Machine-learning estimates for materials that may not exist

When a film of YB12 on 6H-SiC(000-1) is calculated with ML-r²SCAN with HSE06 band edges (remark: this method failed a lab check), the Schottky barrier height for electrons is 1.77 eV.
When a (010) slab of CeSiO4 in C2/c, No. 15 (from the bulk band edges) is calculated with ML-HSE06 hybrid DFT, the VBM depth below vacuum is 8.40 eV.
When a (001) slab of FeAl2Si in P4/mmm, No. 123 is calculated with ML-r2SCAN meta-GGA, the work function φ is 4.35 eV.
We ran ML-r²SCAN+rVV10 on LaSr2KTe4 in P2/m, No. 10 and found that its effective mass of electrons is 0.49 m₀.